Approximate values from a learned model for known or invented materials

ML-r2SCAN+rVV10 run on amorphous Te43Ag8Ga49 (remark: a learned potential made the glass) finished: mass density ρm = 5.76 g cm⁻³
ML-r2SCAN meta-GGA run on trigonal Ga₂Zn₆O₉ (P3̄1m) finished: predicted band-gap energy = 1.72 eV
ML-r2SCAN meta-GGA run on Hf3Si2 on SiGe(110) finished: energy per unit interface area = 1.05 J m⁻²
ML-r2SCAN on a learned potential's paths run on GaIr2O6 (P321), O migration by the vacancy mechanism, path: the easiest finished: migration barrier = 1.98 eV
ML-r2SCAN meta-GGA run on a-Al-Si-B-O-N (cation ratio Al:Si:B = 58:38:4, N/(N+O) = 0.42) (remark: a learned potential made the glass) finished: total dielectric constant (electronic + ionic) = 8.2
ML-r2SCAN+rVV10 run on cubic Sr₂As(111) surface (Fm3̄m) finished: specific surface energy = 0.39 J m⁻²
ML-r2SCAN meta-GGA run on tetragonal W₂SiAs(101) surface (I4/mmm) finished: specific surface energy = 1.47 J m⁻²
ML-r2SCAN meta-GGA run on La2Co3Ni (R-3m), (0001) surface finished: work function = 2.48 eV
ML-r2SCAN meta-GGA run on CaRuO4 (I41/amd) finished: mh* = 6.6 m0
ML-r2SCAN on a learned potential's paths run on orthorhombic TeSeO₄ (Ima2), O vacancy diffusion, ion charge: -2, path: the easiest finished: migration barrier = 0.56 eV
ML-r2SCAN meta-GGA run on hexagonal Dy₉B₃Mo₂WO₂₇(101̄0) surface (P6₃) finished: specific surface energy = 1.12 J m⁻²
ML-r2SCAN with HSE06 band edges run on orthorhombic WMgO₃F₂ (Cmcm), Vac(F), in the growth environment that most promotes this defect (remark: further charges may be stable) finished: formation energy (EF = Eg/2) = -0.51 eV
ML-r2SCAN meta-GGA run on rhombohedral AlGa₃Nb₂ (R3̄m) finished: ħω_p = 2.75 eV
ML-r2SCAN+U run on Y2Cu(SO4)2(TeO3)2 (P-1) finished: bulk modulus = 57 GPa
ML-r2SCAN+D3 run on a-Sb–Se (27 at.% Sb and 73 at.% Se) (remark: a learned potential made the glass) finished: E_form = -0.07 eV atom⁻¹
ML-r2SCAN meta-GGA run on hexagonal Ga₃Zn(101̄0) surface (P6₃/mmc) finished: work function = 4.23 eV
ML-r2SCAN+rVV10 run on Zr5Pb3O (P63/mcm) finished: G-modulus = 64 GPa
ML-r2SCANh run on rhombohedral TlMg₆AlSn₈B₁₆O₄₈ (R3̄) finished: E_form = -2.47 eV atom⁻¹
ML-r2SCAN meta-GGA run on tetragonal Cu₄Ni₂BAu₆ (P4₂mc) finished: E_form = 0.02 eV atom⁻¹
ML-r2SCAN+rVV10 with HSE06 band edges run on potassium hexachlorostannate (111) deposited on BiAlO₃(112̄0) finished: valence band offset of the film with respect to the substrate = -1.03 eV
ML-r2SCAN meta-GGA run on tetragonal Sn₃Mg₄Sr (P4/mmm) finished: ρ(300 K) = 65 uOhm cm
ML-r2SCAN+rVV10 run on AcCuSn2 (I4/mmm) finished: bulk modulus = 66 GPa
ML-HSE06 hybrid DFT run on orthorhombic SrK₂O₂ (Pbcn) finished: electronic dielectric constant = 2.83
ML-r2SCAN+rVV10 with HSE06 band edges run on iridium(100) on top of cadmium chloride (0001), lattice match 2 (remark: this method failed a lab check) finished: Schottky barrier height for electrons = 0.89 eV